Surrogate-model predictions

P63/mmc ZrNi3(0001) on P63/mmc Zr3Al3C5(0001); ML-r²SCAN+rVV10; ideal work of separation 3.2 J/m^2
α-Pt2Si (100)/orthorhombic PdSi (101); ML-r²SCAN+rVV10; ideal work of separation 2.6 J/m^2
MAX-phase Ti2GaN (0001)/rhombohedral CdCl2 (0001); ML-r²SCAN+rVV10 (remark: this method failed a lab check: work of separation); ideal work of separation 1.9 J/m^2
tetragonal TiGa3 (112)/hexagonal TaB2 (10-11); ML-r²SCAN+rVV10; ideal work of separation 2.4 J/m^2
monoclinic MnPS3 (001)/hexagonal MoSe2 (0001); ML-r²SCAN+rVV10; ideal work of separation 0.3 J/m^2
AgMg (110) on rutile-structured RuO2 (110); ML-r²SCAN+rVV10 (remark: this method has passed no lab check, and failed one on pairs that react); ideal work of separation 2.7 J/m^2
monoclinic MoO2 (100)/trigonal Ti2O (0001); ML-r²SCAN+rVV10; ideal work of separation 4.8 J/m^2
P213 PdGa(100) on I41/a SrZnF4(001); ML-r²SCAN+rVV10 (remark: this method failed a lab check: work of separation); ideal work of separation 0.5 J/m^2
monoclinic Sc2Si2O7 (010)/orthorhombic Y3TaO7 (110); ML-r²SCAN+rVV10; ideal work of separation 1.6 J/m^2
Fm-3m Ag(111) on F-43m YNiBi(110); ML-r²SCAN+rVV10 (remark: this method failed a lab check: work of separation); ideal work of separation 1.7 J/m^2
Fm-3m Cu(111) on F-43m BeS(100); ML-r²SCAN+rVV10 (remark: this method failed a lab check: work of separation); ideal work of separation 1.3 J/m^2
Bi (0001) on TiO2 (101) (anatase type); ML-r²SCAN+rVV10 (remark: this method failed a lab check: a work of adhesion's change between two substrates); ideal work of separation 0.3 J/m^2
trigonal Ag2F (01-11)/cubic Ir3Ge7 (110); ML-r²SCAN+rVV10; ideal work of separation 1.8 J/m^2
Pbam Ru5Si3(010) on Im-3m Fe(111); ML-r²SCAN+rVV10; ideal work of separation 4.3 J/m^2
bcc W (110)/C15 HfMo2 (100); ML-r²SCAN+rVV10; ideal work of separation 5.4 J/m^2
Pm-3m BaSnO3(110) on Fd-3m ZnAl2O4(110); ML-r²SCAN+rVV10; ideal work of separation 3.1 J/m^2
tetragonal YSi2 (001)/rhombohedral LaCuO3 (01-12); ML-r²SCAN+rVV10; ideal work of separation 6.2 J/m^2
orthorhombic GdAlO3 (110)/rhombohedral Ga2O3 (10-11); ML-r²SCAN+rVV10; ideal work of separation 2.2 J/m^2
orthorhombic YSi (111)/trigonal ThCu2P2 (0001); ML-r²SCAN+rVV10 (remark: this method failed a lab check: work of separation); ideal work of separation 1.7 J/m^2
cubic LaSn3 (110)/trigonal Nd2O2S (0001); ML-r²SCAN+rVV10 (remark: this method failed a lab check: work of separation); ideal work of separation 0.8 J/m^2
I4122 CdAs2(100) on R-3m SmSI(0001); ML-r²SCAN+rVV10; ideal work of separation 0.4 J/m^2
P63/mmc Ru(10-10) on C2/m TaSb2(001); ML-r²SCAN+rVV10; ideal work of separation 4.5 J/m^2
hexagonal Tb (10-11)/trigonal La2O3 (0001); ML-r²SCAN+rVV10 (remark: this method failed a lab check: work of separation); ideal work of separation 1.3 J/m^2
tetragonal CdSnAs2 (100)/pyrite-type RuSe2 (100); ML-r²SCAN+rVV10; ideal work of separation 1.1 J/m^2
cubic GaSb (110)/trigonal Ag2BaS2 (10-11); ML-r²SCAN+rVV10; ideal work of separation 0.4 J/m^2
L10 NbIr (100)/orthorhombic AlGaN2 (100) [wurtzite (11-20)]; ML-r²SCAN+rVV10 (remark: this method failed a lab check: work of separation); ideal work of separation 3.1 J/m^2
Sn (100) on B-ended aluminium diboride-structured NbB2 (0001); ML-r²SCAN+rVV10 (remark: this method has passed no lab check, and failed one on pairs that react); ideal work of separation 1.6 J/m^2
hexagonal Nb3Se4 (10-10)/cubic BaSnO3 (110); ML-r²SCAN+rVV10 (remark: this method failed a lab check: work of separation); ideal work of separation 1.6 J/m^2
tetragonal PbTiO3 (210)/rhombohedral CsGeI3 (11-20); ML-r²SCAN+rVV10; ideal work of separation 0.5 J/m^2
TiAl(101) on LiCl(001) (rock salt structure); ML-r²SCAN+rVV10 (remark: this method failed a lab check: a work of adhesion's change between two substrates); ideal work of separation 0.4 J/m^2
B2 HoRh (100)/fcc Pd (111); ML-r²SCAN+rVV10; ideal work of separation 4.3 J/m^2
tetragonal BaMoO4 (112)/CdSb-type ZnAs (100); ML-r²SCAN+rVV10; ideal work of separation 0.5 J/m^2